Approximate values from a learned model for materials that may not exist (not simulated directly):

amorphous Hf0.8P0.2O2.1 on 4H-SiC | ML-r2SCAN with hybrid band edges (remark: a learned potential made the glass; this method failed a lab check) | conduction band offset (Hf0.8P0.2O2.1 relative to 4H-SiC): 1.48 eV